Machine-learning estimates, not calculations

Task: estimate the surrogate r2SCAN result for W interstitial carrying total charge 0 in Al2O3 (θ-phase).
Answer: migration barrier 0.91 eV

Q: What does ML-r2SCAN give for interstitial K atoms [+1] in rutile SnO2?
A: The migration energy is 0.34 eV.

Q: What does ML-predicted HSE06 give for Ta(Be) diffusing via V(Be) carrying total charge +1 in BeO [P63mc] (wurtzite)?
A: The hopping barrier for long-range diffusion is 2.67 eV.

Q: What does ML-predicted r2SCAN give for Ta_int(+5) in GaAs [F-43m] (zinc-blende)?
A: The hopping barrier for long-range diffusion is 2.6 eV.

Q: What does surrogate r2SCAN give for mobile interstitial In carrying total charge +3 in ZnTe (zinc-blende)?
A: The diffusion barrier is 1.21 eV.

Task: estimate the ML-estimated HSE06 result for interstitial niobium diffusion in SiGe [F-43m] (ordered zinc-blende, charge +3).
Answer: long-range migration barrier 1.83 eV

Q: What does ML-predicted r2SCAN give for Ca_Cd + V_Cd complex, q = -2 in CdTe (zinc-blende)?
A: The migration barrier is 1.32 eV.

Task: estimate the ML-estimated HSE06 result for Cl_F bound to a nearest-neighbour F vacancy, q = -1 in CaF2 [Fm-3m] (fluorite-type).
Answer: hopping barrier for long-range diffusion 2.9 eV

Q: What does ML-predicted r2SCAN give for H migration by the interstitial mechanism in In2O3 [Ia-3] (bixbyite, charge +1)?
A: The rate-limiting migration barrier is 0.87 eV.

Q: What does ML-predicted r2SCAN give for vacancy-mediated Ca_C (V_C partner) carrying total charge -2 in SiC (3C)?
A: The hopping barrier for long-range diffusion is 4.73 eV.

Q: What does ML-predicted r2SCAN give for interstitial Co atoms carrying total charge -1 in AlAs (zinc-blende)?
A: The kinetic barrier to long-range diffusion is 0.69 eV.

Task: estimate the surrogate r2SCAN result for interstitial He atoms with charge 0 in Ga2O3 (β-phase).
Answer: activation energy for migration 0.56 eV

Q: What does ML-r2SCAN give for the interstitial Mn atom in charge state 0 in germanium?
A: The rate-limiting migration barrier is 0.37 eV.

Q: What does ML-predicted r2SCAN give for the As interstitial in charge state +1 in AlN [P63mc] (wurtzite)?
A: The activation energy for migration is 0.96 eV.

Task: estimate the ML-estimated HSE06 result for migration of interstitial Ta in HfZrO4 [Pc] (ordered ferroelectric, charge +2).
Answer: long-range migration barrier 2.41 eV

Task: estimate the ML-estimated r2SCAN result for the -1 state of substitutional In on the Zn sublattice diffusing with a Zn vacancy in ZnSe [F-43m] (zinc-blende).
Answer: energy barrier for diffusion (excluding formation) 1.58 eV

Task: estimate the ML-r2SCAN result for the -4 state of Ba(Y) diffusing via V(Y) in YOF (rhombohedral).
Answer: energy barrier for diffusion (excluding formation) 2.95 eV

Q: What does surrogate r2SCAN give for Re substituting Pt and migrating via a Pt vacancy in fcc Pt?
A: The migration barrier is 1.6 eV.

Task: estimate the estimated r2SCAN result for the +4 state of the Pd interstitial in bixbyite Sc2O3.
Answer: migration barrier 2.15 eV

Task: estimate the estimated r2SCAN result for the +2 state of Si_i in tetragonal ZrO2.
Answer: long-range migration barrier 1.68 eV

Q: What does ML-estimated r2SCAN give for the +4 state of diffusing Ti interstitials in Cu2O [Pn-3m] (cuprite)?
A: The migration energy is 0.9 eV.

Task: estimate the ML-estimated HSE06 result for vacancy-mediated Ca_Ge (V_Ge partner) with charge -6 in rutile GeO2.
Answer: migration enthalpy 2.51 eV

Q: What does ML-predicted HSE06 give for the N interstitial with charge -3 in monoclinic HfO2?
A: The migration barrier is 2.31 eV.

Task: estimate the ML-estimated r2SCAN result for P(O) diffusing via V(O) [-1] in SiO2 [P3221] (α-quartz).
Answer: hopping barrier for long-range diffusion 4.78 eV

Task: estimate the estimated HSE06 result for As migration by the interstitial mechanism in SnO [P4/nmm] (tetragonal, charge +3).
Answer: migration barrier 1.03 eV

Task: estimate the surrogate r2SCAN result for vacancy-mediated Nb diffusion in Ag [Fm-3m] (fcc, on Ag's site, paired with a vacancy of Ag).
Answer: diffusion barrier 0.64 eV

Task: estimate the ML-estimated r2SCAN result for mobile interstitial F carrying total charge -1 in tetragonal SrTiO3.
Answer: migration barrier 1.2 eV

Task: estimate the estimated HSE06 result for Co_int with charge 0 in bixbyite Y2O3.
Answer: migration barrier 0.91 eV

Q: What does estimated r2SCAN give for Si-site Sn with an adjacent Si vacancy, q = +2 in silicon?
A: The kinetic barrier to long-range diffusion is 1.94 eV.